Predictions of a model fitted to DFT for real and hypothetical materials (not calculations).

formula & space group & case & functional & remark & result \\
\hline
C$_{12}$H$_{14}$Cl$_{2}$P$_{2}$Sn & #14 & - & ML-r2SCAN+rVV10 & - & electron effective mass m* 3.1 m₀ \\
W$_{4}$In$_{3}$N$_{6}$ & #12 & - & ML-r2SCAN, quasi-harmonic to first order & - & r²SCAN orientation-averaged coefficient of linear thermal expansion at room temperature 7.1 ppm/°C \\
GeBiIF$_{5}$ & #36 & - & ML-r2SCAN+D4 & - & heat of formation -2.15 eV per atom \\
Li6Co4Si6O19 & P63/m & - & ML-r2SCAN+U & - & heat of formation -2.54 eV per atom \\
AgErBaTe$_{3}$ & #12 & neutral V$_{\mathrm{Ag}}$, under silver-rich conditions & ML-DFT-r2SCAN & - & energy of formation 0.44 eV \\
La$_{4}$As$_{3}$Se(10$\bar{1}$0) slab & #166 & - & ML-r2SCAN+rVV10 & - & surface energy 1.20 J m-2 \\
FeGe$_{2}$O$_{6}$H & #2 & - & ML-r2SCAN+U+rVV10 & - & shear modulus 63 GPa \\
Y$_{2}$Au/AlN (0001) & - & - & ML-r2SCAN with HSE06 band edges & this method failed a lab check & n-type Schottky barrier height 2.54 eV \\
a-SiO$_{2}$/a-HfO$_{2}$ interface with Zr–Rb oxide interlayer (cation ratio 75:25) & - & - & ML-DFT-r2SCAN & a learned potential made the glass; this method failed a lab check; the HfO2 is largely crystalline & threshold-voltage change (ΔV$_{TH}$) -0.674 V \\
Nb$_{36}$PbSr$_{5}$O$_{96}$ & #6 & - & ML-DFT-r2SCAN & - & electron effective mass m* 1.39 m₀ \\
Al host with Re solute at T = 900 K & - & - & ML-DFT-r2SCAN & - & intergranular segregation free energy -0.29 eV \\
PdCu$_{3}$As$_{8}$(110) slab & #10 & - & an ML model of the study of adsorption in HSE06+D4 (starting from r2SCAN's structures) & - & S adsorption energy (HSE06+D4) -0.14 eV \\
InCdLiP$_{2}$(110) slab & #115 & - & ML-RPBE & - & DFT (RPBE) adsorption energy for C* 3.82 eV \\
HfSiS/1L-WSSe (Se side down) & - & - & ML-r2SCAN+rVV10 & - & unrelaxed interfacial cleavage energy 0.30 J m-2 \\
amorphous Si79Al16Sr5 oxynitride with 24% N & - & - & an ML model of a learned potential & - & mass density 2.64 g/cm3 \\
Si/In0.0625Al0.9375As0.625P0.375 on In0.5Ga0.5P(001) & - & - & ML-HSE06 with spin–orbit coupling & this method failed a lab check & electron barrier from Si into In$_{0.0625}$Al$_{0.9375}$As$_{0.625}$P$_{0.375}$ 0.49 eV \\
Ni2RhSe4 & P-1 & Ni migration by the interstitial mechanism, charge: 2, path: the easiest & ML-HSE06 on a learned potential's paths & - & migration barrier 0.56 eV \\
In0.5Ga0.5P/In0.4375Ga0.5625As0.8125P0.1875 on GaAs(001) & - & - & ML-HSE06 with spin–orbit coupling & this method failed a lab check & hole barrier from In$_{0.5}$Ga$_{0.5}$P into In$_{0.4375}$Ga$_{0.5625}$As$_{0.8125}$P$_{0.1875}$ -0.53 eV \\
Ti$_{3}$HN$_{2}$ & #164 & - & ML-DFT-r2SCAN & - & electron-phonon resistivity at 300 K 36.0 uOhm cm \\
Ti$_{3}$Sc$_{2}$Y & #123 & - & ML-DFT-r2SCAN & - & heat of formation 0.13 eV per atom \\
InAgSeS & #9 & V$_{\mathrm{Ag}}$ & ML-DFT-HSE06 & further charges may be stable & charge-state transition level (0/-) referenced to the VBM 0.04 eV \\
bilayer Cu3Se2O6Br2 & - & - & ML-r2SCAN+rVV10 & this method failed a lab check & work of separation 0.257 J m-2 \\
PdFeGaSe3 & I4/m & Ga on Pd's site & ML-r2SCAN with HSE06 band edges & further charges may be stable & charge-state transition level (+/0) referenced to the VBM 0.84 eV \\
ZrHg$_{2}$Se$_{4}$ & #82 & - & ML-r2SCAN+rVV10 & - & shear modulus 13.5 GPa \\
NbRb$_{3}$TeS$_{3}$ & #1 & - & ML-r2SCAN+rVV10 & - & shear modulus 6.9 GPa \\
IrFe2 & C2/m & - & ML-DFT-r2SCAN & - & ω$_{p}$ 4.54 eV \\
PdAgSbS$_{3}$ & #19 & interstitial Pd (Pd$_{\mathrm{i}}$) diffusion, ion charge: 1, path: the easiest & ML-r2SCAN+rVV10 on a learned potential's paths & - & migration barrier 0.55 eV \\
GaTe (20$\bar{1}$) [C2/m] with an In (001) [I4/mmm] overlayer & - & - & ML-r2SCAN+rVV10 with HSE06 band edges & this method failed a lab check & n-type Schottky barrier height 0.63 eV \\
TeSb$_{2}$O$_{6}$ & #38 & - & ML-DFT-HSE06 & - & predicted E$_{g}$ 3.03 eV \\
V$_{2}$ZnO$_{4}$ & #88 & - & ML-DFT-r2SCAN & - & total (electronic + ionic) dielectric constant 12.5 \\
Ag2ScSbO5 & C2/m & - & ML-r2SCAN+U+rVV10 & - & bulk modulus B$_{0}$ 119 GPa \\
Al (111) on an Y$_{2}$O$_{3}$ (110) substrate & - & - & ML-r2SCAN+rVV10 & this method failed a lab check & work of separation 1.22 J m-2 \\